Every entry in this file is a machine-learned estimate of what the listed functional would return, not a calculated or measured result. Some random noise has been added.

Going by ML-estimated r2SCAN, the segregation energy per dopant atom for Ta at an interstitial site at the interface between YCu2 and Si(111) (remark: an idealized interface) should be about -1.7 eV.
With the ML-estimated HSE06 functional, the cumulative binding energy for a cluster of two As and one Ga substituted next to a vacancy in Si (remark: all defects neutral) works out to about 4.7 eV.
We consider the Nb interstitial paired with the Be-on-Ge substitution at nearest-neighbour distance in GeO2 (P3121), for which the ML-estimated HSE06 neutral binding energy (referenced to the two isolated neutral defects, positive if pairing is favoured) is 7.7 eV.
The table lists the ML-estimated HSE06 complex binding energy (sum of the two neutral formation energies minus that of the neutral pair) for SiGe containing Cd on the Si sublattice and one Al atom in an interstitial position as nearest neighbours as 1.9 eV.
Turning to the first-neighbour pair formed by O on the N sublattice and the Pd_Ga substitutional defect in wurtzite GaN, the ML-estimated HSE06 pair binding energy (energy of the isolated neutral defects minus that of the neutral pair) amounts to 1.8 eV.
According to ML-estimated HSE06, the association energy (energy released on pairing, with all species neutral) for one Cu atom in an interstitial position and a single H atom replacing Si side by side in silicon equals 3.14 eV.
Using ML-estimated HSE06, we find that the neutral-pair binding energy (positive when the pair is more stable than its separate neutral parts) for one H atom in place of a host Si atom and the Al_i defect in adjacent positions in the SiGe (F-43m) lattice is 4.2 eV.
For Pd(111) bonded to delafossite-type PdCoO2(01-12) with 5.8 atoms/nm² of B in between (remark: not checked against measurements), we find the ML-estimated r2SCAN relaxed work of separation (cost per unit area of detaching the film, with the impurity on the more favourable face) to be about 2.0 J/m².
For a system consisting of the Er5Si3 (Mn5Si3 type)/Si(001) interface with Zn at a site normally held by Si (remark: an idealized interface), the ML-estimated r2SCAN segregation energy (best interface site versus semiconductor bulk, negative values favour pile-up) is -2.1 eV.
In the ML-estimated r2SCAN description of the Ga(010)/rutile-type MgF2(110) interface after the addition of 11.0 atoms/nm² of Cl (remark: not checked against measurements), the film-substrate work of separation (including relaxation, with the impurity remaining on the surface where it is more stable) is 0.07 J/m².
Within the ML-estimated r2SCAN approximation, the solute segregation energy (energy with the dopant at its preferred interface site less that with it in the semiconductor) for the Sb_Ge substitutional defect at the interface of Lu3Si5 on Ge(111) (remark: an idealized interface) takes the value about -1.3 eV.
For the interfacial segregation energy of one Au atom in an interstitial position placed at the Lu-on-SiGe(001) interface (remark: an idealized interface), ML-estimated r2SCAN yields -3.57 eV.
In the case of Te substituting for C next to Cu on the C sublattice in C (Fd-3m), the defect binding energy (pair and separate parts all uncharged, positive means bound) from ML-estimated HSE06 is 4.3 eV.
Evaluating the binding energy (energy released when two neutral defects form a neutral pair) for a pair of adjacent defects in silicon comprising a substitutional Ti atom and a single F interstitial with ML-estimated HSE06 gives 1.6 eV.
Based on ML-estimated HSE06, the association energy (energy released on pairing, with all species neutral) for Co at an interstitial site and C substituting for Ge in adjacent positions in the SiGe lattice is estimated at about 0.3 eV.
